These calculated values have been blurred a little, so none is exact.

We consider diffusion of interstitial C in monoclinic ZrO2 (P21/c, no. 14, monoclinic, q = -2), for which the approximate r²SCAN activation barrier for 3D migration (upper bound) is about 2.2 eV.
The table lists the approximate r²SCAN activation barrier for 3D migration (upper bound) for diffusion of Ga-site Hf via Ga vacancies in hexagonal GaN (P63mc, no. 186, wurtzite, q = -2) as about 2.8 eV.
When diffusion of interstitial Na in trigonal GeO2 (P3121, no. 152, α-quartz, q = +1) (remark: 1 of the search's elastic bands or relaxations gave no result, which could hide a lower path) is treated with approximate r²SCAN, the activation barrier for 3D migration (upper bound) is 1.67 eV.
The table lists the approximate r²SCAN activation barrier for 3D migration (upper bound) for diffusion of interstitial Be in rhombohedral YOF (R-3m, no. 166, rhombohedral, q = +2) as 1.49 eV.
This section concerns diffusion of interstitial Ag in hexagonal BeO (P63mc, no. 186, wurtzite, q = 0, unpaired electrons: 1), whose activation barrier for 3D migration (upper bound) in approximate r²SCAN is 1.64 eV.
